monoclinic Ni3SnHg4Te8 in Cm, No. 8 was studied in ML-r2SCAN+rVV10, where its interband ε2 (2 eV) equals 12. Within ML-r2SCAN shifted to the HSE06 gap, monoclinic SrCuAlS3 in P21/m, No. 11 is found to have an onset of direct absorption at 1 per μm of 2.4 eV. Within ML-r2SCAN + SOC, monoclinic Ag5Cl2F3 in C2/m, No. 12 is found to have a r2SCAN gap with the coupling of 0.6 eV. Within ML-r2SCAN meta-GGA, monoclinic La2InGe2 in C2/m, No. 12 is found to have a permittivity at 633 nm (ε2) of 20. Within ML-r2SCAN meta-GGA, orthorhombic Nb4SiSn3O18 in Immm, No. 71 is found to have a strongest infrared line's intensity of 5902 km/mol. monoclinic Na3GaCr2O6 in C2/m, No. 12 was studied in ML-r2SCAN+U, where its distance to the next valence band of its spin equals 0.01 eV. Within ML-r2SCAN meta-GGA, Sc3NiSn2 in Pnma is found to have a lead of parallel spins over the best other order of 2 meV per magnetic atom. orthorhombic MgTi10Zn4In in Cmcm, No. 63 was studied in ML-r2SCAN meta-GGA, where its permittivity at 633 nm (ε1) equals -1. rhombohedral ScW(PO4)3 in R-3, No. 148 was studied in ML-r2SCAN and HSE06, where its reflectance below the gap equals 0.08. Within ML-r2SCAN meta-GGA, hexagonal Fe2NiAg in P-62m, No. 189 is found to have an interband ε2 (1.5 eV) of 22. tetragonal ScBiIrSi2 in I-4m2, No. 119 was studied in ML-r2SCAN meta-GGA, where its elastic constant (C33) equals 191 GPa. triclinic CdMg14NiO16 in P-1, No. 2 was studied in ML-r2SCAN meta-GGA, where its mean field temperature equals 80 K. Within ML-r2SCAN meta-GGA, a (001) slab of tetragonal BaFe2P2 in P4/mmm, No. 123 is found to have a tensile surface stress averaged over directions of 0.4 N/m. Within ML-r2SCAN+rVV10, LaBiZnO4 in P21/m is found to have a vibrational free energy (200 K) of 32 meV/atom. Within ML-r2SCAN, against HSE06's band edges, a germanium interstitial (Ge_i) in trigonal AlZrNbO6 in P321, No. 150 is found to have a defect's deepest level, from the nearer band edge of 1.2 eV. orthorhombic Ba29MoO32 in Cmmm, No. 65 was studied in ML-r2SCAN meta-GGA, where its gap slope with pressure equals -25 meV/GPa.